Machine-learning estimates, not calculations

D03 LaMg₃(100) deposited on cubic LuRh₂(110) by ML-predicted r²SCAN+rVV10 → work of interfacial separation 3.32 J m-2